Wherever a method is named below, the value is a machine-learned estimate of what it would give, not a calculation or measurement. Some random noise has been added.

For the complex formed when fluorine at an interstitial site joins a complex of one vacancy and four B on adjoining lattice sites in Si, the interstitial binding energy (relative to the existing neutral cluster and a distant neutral interstitial, positive if bound) expected from surrogate DFT-HSE06 is 2.96 eV.
The surrogate DFT-HSE06 data give the pair binding energy (neutral defects, positive if bound) for the Ta–Cd complex (Ta<sub>Si</sub>–Cd<sub>Si</sub>) in zinc-blende Si<sub>0.5</sub>Ge<sub>0.5</sub> (F-43m, an ordered alloy) as 1.3 eV.
In surrogate DFT-HSE06, the E_bind for neutral pair from neutral constituents (> 0 is attractive) associated with F on Ge's site next to Na on Ge's site in zinc-blende SiGe (F-43m, an ordered alloy) is 3.1 eV.
The short answer is that the surrogate DFT-HSE06 interstitial trapping energy (energy before capture minus energy after, neutral charge states throughout) for a vacant site bordered by four P in substitutional positions in diamond cubic Si (Fd-3m) with interstitial molybdenum attached is about 1.7 eV.
For reference, the surrogate DFT-HSE06 association energy (> 0 is attractive) for neutral pair from neutral constituents for the Pt(Ge)-Fe(i) associate in zinc-blende SiGe (F-43m, ordered alloy structure) is 1.5 eV.
Based on surrogate DFT-HSE06, the binding energy (positive if they attract) (between neutral defects) for a pair made of a substitutional vanadium atom and a substitutional manganese atom in diamond cubic silicon is estimated at 2.79 eV.
